Formula; Symmetry; Theory; Remark; Result
cubic Cu(111) on cubic Li₂S(111); -; ML-r2SCAN+rVV10; this method failed a lab check; ideal work of separation 0.62 J/m2
BaGaO3; Cmcm; ML-r2SCAN meta-GGA; -; r2SCAN-calculated ε_inf 3.45
Mg(0001) in contact with Ga₂O₃(11−20) (corundum type); -; ML-r2SCAN+rVV10 with HSE06 band edges; -; n-SBH 0.05 eV
orthorhombic HfIn₄Te₅Pt₂; Cmmm; ML-r2SCAN meta-GGA; -; intraband plasma frequency 2.26 eV